These calculated values have been blurred a little, so none is exact.

The approximate r²SCAN functional places the migration energy (Em) for three-dimensional transport for Va_Ca-mediated Sn_Ca diffusion in fluorite-type CaF2 (neutral) at 1.98 eV.
Checked the approximate HSE06 migration barrier Em in the [0 1 0] direction for K migration by the interstitial mechanism in ZrO2 (P21/c, monoclinic, charge +1) and got about 1.87 eV.
For vanadium diffusing interstitially in zinc-blende BAs (neutral, unpaired electrons: 1) (remark: If the spin changes on the way, to 3 unpaired electrons, the barrier in r2SCAN could be as low as 2.75 eV; If the spin changes on the way, to 3 unpaired electrons, the barrier in HSE06 could be as low as 2.60 eV), the migration energy (Em) for three-dimensional transport expected from approximate HSE06 is 3.55 eV.
The table lists the approximate r²SCAN migration barrier Em in the [0 0 1] direction for Al migration by the interstitial mechanism in TiO2 (P42/mnm, rutile, charge +3) as about 0.1 eV.
The approximate r²SCAN value of the migration energy (Em) for three-dimensional transport for Ca diffusing interstitially in bixbyite In2O3 (+2 charge state) is about 1.8 eV.
For Va_B-mediated La_B diffusion in zinc-blende BN (-3 charge state), we find the approximate r²SCAN migration energy (Em) for three-dimensional transport to be 5.06 eV.
Property: migration energy (Em) for three-dimensional transport; system: O migration by the interstitial mechanism in C (Fd-3m, diamond-cubic, charge 0); approximate HSE06 value: 3.2 eV.
The migration energy (Em) for three-dimensional transport obtained with approximate HSE06 for N diffusing interstitially in zinc-blende GaAs (neutral, unpaired electrons: 1) is about 1.41 eV.
The barrier to migration along the (0 0 1) plane obtained with approximate HSE06 for Va_Si-mediated P_Si diffusion in 4H-SiC (+1 charge state) (remark: The program warned of excitonic_instability at the lowest form or on the highest hop, so an electronic state may not be the lowest; At the highest saddle the closed shell isn't the lowest electronic state; If the spin changes on the way, to 2 unpaired electrons, the barrier in r2SCAN could be as low as 5.53 eV; If the spin changes on the way, to 2 unpaired electrons, the barrier in HSE06 could be as low as 6.24 eV) is about 6.43 eV.
The approximate HSE06 data give the barrier to migration along the (0 0 1) plane for B diffusing interstitially in rhombohedral YOF (+3 charge state) (remark: In r2SCAN a form with the displaced host atom further from the guest, or the host further rearranged, lies up to 0.2 eV below the lowest compact form; In r2SCAN the search met a form with two or more host atoms on other elements' sites, 1.2 eV under the path's top) as about 1.18 eV.
Within approximate HSE06, the migration energy (Em) for three-dimensional transport for Ta diffusing interstitially in zinc-blende BN (+2 charge state, unpaired electrons: 1) comes to 2.08 eV.
According to approximate r²SCAN, the migration energy (Em) for three-dimensional transport for Va_O-mediated N_O diffusion in bixbyite In2O3 (+1 charge state) equals about 1.67 eV.
Approximate r²SCAN predicts the migration barrier Em in the [0 0 1] direction for Cr diffusing interstitially in zircon-type ZrSiO4 (+3 charge state, unpaired electrons: 3) to be 1.34 eV.
Applied to Pt diffusing interstitially in α-quartz SiO2 (+2 charge state), approximate HSE06 gives the migration barrier Em in the [0 0 1] direction as 0.53 eV.
The approximate HSE06 number for the migration barrier Em in the [0 0 1] direction of B diffusing interstitially in zircon-type ZrSiO4 (+3 charge state) is 0.95 eV.
Using approximate HSE06, we find that the barrier to migration along the (0 0 1) plane for Ga diffusing interstitially in wurtzite ZnO (+3 charge state) (remark: In r2SCAN a form with the displaced host atom further from the guest, or the host further rearranged, lies up to 0.3 eV below the lowest compact form) is 1.0 eV.
